Surrogate-model predictions

| Compound | Space group | System | Functional | Result |
|---|---|---|---|---|
| zinc-blende GaAs | - | Be_i-Li_i pair | ML-HSE06 | stabilization energy of the pair in Be_i(+2) + Li_i(+1) → Be_i–Li_i(+3) -0.57 eV |
| HfO2 | Pca21 | nearest-neighbour pair of the As_Hf substitutional defect and one Sr atom in place of a host Hf atom | surrogate HSE06 | energy lowering upon pairing, As_Hf(+1) + Sr_Hf(0) → As_Hf–Sr_Hf(+1) 0.96 eV |
| wurtzite GaN | - | Cu_i defect next to the Be-on-Ga substitution | ML-predicted HSE06 | binding energy at E_F = the valence band's top 1.67 eV |
| CuAu-I ordered InGaAs2 | P-4m2 | N occupying one As site and Mg occupying one In site on neighbouring sites, an ordered alloy | surrogate HSE06 | binding energy (Fermi level at the valence band's top) 0.43 eV |
| alpha-Al2O3 | R-3c | nearest-neighbour pair of N at an interstitial site and one Sn atom in place of a host Al atom | surrogate HSE06 | complex binding energy with E_F at the valence band's top -1.1 eV |
| h-BN | P63/mmc | complex of substitutional Br on the N sublattice and substitutional F on the N sublattice | ML-estimated HSE06 | binding energy of the +1 complex 1.38 eV |
| 4H-SiC | - | nearest-neighbor pair of titanium replacing a silicon atom and scandium replacing a carbon atom | ML-estimated HSE06 | binding energy (positive if they attract) (Sc_C(-1) + Ti_Si(0) → Sc_C–Ti_Si(-1)) 0.67 eV |
| rutile SnO2 | - | nearest-neighbor pair of Zr in place of one Sn atom and a Nb_Sn substitution | ML-estimated HSE06 | binding energy (positive if they attract) (Nb_Sn(+1) + Zr_Sn(0) → Nb_Sn–Zr_Sn(+1)) 0.17 eV |
| quartz-type GeO2 | - | Cd_Ge-V_Ge pair | ML-predicted HSE06 | association energy for Cd_Ge(-1) + v_Ge(0) → Cd_Ge–v_Ge(-1) 2.09 eV |
| C | Fd-3m | nearest-neighbour configuration of a single Sb atom replacing C and substitutional S on the C site | ML-estimated HSE06 | energy gain upon S_C(0) + Sb_C(+1) → S_C–Sb_C(+1) 0.3 eV |
| zinc-blende ZnTe | - | In at a Zn site next to W in place of one Zn atom | ML-HSE06 | binding energy (positive if they attract) (Fermi level at the valence band's top) -0.47 eV |
| β-Ga2O3 | - | 1NN complex of one Be atom in an interstitial position with H at an interstitial site | estimated HSE06 | fixed-charge binding energy (q = +1) 0.45 eV |
| crystalline InGaZnO4, with Ga and Zn ordered in rows | - | complex of the N_O substitutional defect and Ge on the Zn sublattice at nearest-neighbour separation | estimated HSE06 | neutral complex dissociation energy 2.22 eV |
| rhombohedral LaAlO3 | - | S on O's site next to Sr on La's site | surrogate HSE06 | binding energy, neutral complex from neutral partners 1.03 eV |
| hexagonal La2O3 | - | nearest-neighbour pair of the Ga-on-La substitution and one K atom in an interstitial position | ML-estimated HSE06 | binding energy (positive if they attract) (Ga_La(-2) + K_i(+1) → Ga_La–K_i(-1)) 0.81 eV |
| diamond-cubic Ge | - | complex of a vanadium interstitial defect and a substitutional chlorine dopant | ML-estimated HSE06 | association energy for Cl_Ge (q = 0) + vanadium_i (q = 0) → (Cl_Ge–vanadium_i) (q = 0) (positive if bound) 1.91 eV |